Within ML-r2SCAN+rVV10, Cd2AlIF4 (space group F222) (remark: without LO-TO splitting) is found to have a highest phonon wavenumber at q = 0 (without LO–TO splitting) of 637 1/cm.
Sr4OI6 (space group P63mc) was studied in ML-r2SCAN+rVV10 (remark: without LO-TO splitting), where its highest phonon wavenumber at q = 0 (without LO–TO splitting) equals 334 1/cm.
Y2MnCoB4 (space group C2/m) was studied in ML-r2SCAN (remark: without LO-TO splitting), where its highest phonon wavenumber at q = 0 (without LO–TO splitting) equals 805 1/cm.
Within ML-r2SCAN, La14Ca11O32 (space group C2) (remark: without LO-TO splitting) is found to have a highest phonon wavenumber at q = 0 (without LO–TO splitting) of 536 1/cm.
Within ML-r2SCAN, lithium triflate (space group P-1) (remark: without LO-TO splitting) is found to have a highest phonon wavenumber at q = 0 (without LO–TO splitting) of 1296 1/cm.
tristrontium aluminate (space group R-3) was studied in ML-HSE06 (remark: without LO-TO splitting), where its highest phonon wavenumber at q = 0 (without LO–TO splitting) equals 896 1/cm.
Zn10LiCs8AsS16 (space group P1) was studied in ML-r2SCAN (remark: without LO-TO splitting), where its highest phonon wavenumber at q = 0 (without LO–TO splitting) equals 415 1/cm.
NpAc2O6 (space group P21/c) was studied in ML-HSE06 (remark: without LO-TO splitting), where its highest phonon wavenumber at q = 0 (without LO–TO splitting) equals 697 1/cm.
Within ML-r2SCAN+U, Sr2PdS3O9 (space group Pmm2) (remark: without LO-TO splitting) is found to have a highest phonon wavenumber at q = 0 (without LO–TO splitting) of 1114 1/cm.
AcIn(AsO4)2 (space group I-4m2) was studied in ML-r2SCAN (remark: without LO-TO splitting), where its highest phonon wavenumber at q = 0 (without LO–TO splitting) equals 884 1/cm.
yttrium orthoferrite (space group R3c) was studied in ML-HSE06 (remark: without LO-TO splitting), where its highest phonon wavenumber at q = 0 (without LO–TO splitting) equals 682 1/cm.
Within ML-r2SCAN, Al4LiBPN7 (space group P21) (remark: without LO-TO splitting) is found to have a highest phonon wavenumber at q = 0 (without LO–TO splitting) of 1081 1/cm.
Within ML-r2SCAN+rVV10, TiOSe (space group Pnma) (remark: without LO-TO splitting) is found to have a highest phonon wavenumber at q = 0 (without LO–TO splitting) of 616 1/cm.
Within ML-r2SCAN, CdHg3O4 (space group Pmmm) (remark: without LO-TO splitting) is found to have a highest phonon wavenumber at q = 0 (without LO–TO splitting) of 531 1/cm.
Ba6Te3Se2S (space group C2/m) was studied in ML-r2SCAN+rVV10 (remark: without LO-TO splitting), where its highest phonon wavenumber at q = 0 (without LO–TO splitting) equals 164 1/cm.
Within ML-r2SCAN+U, RbCr6Ag9F30 (space group Cmcm) (remark: without LO-TO splitting) is found to have a highest phonon wavenumber at q = 0 (without LO–TO splitting) of 606 1/cm.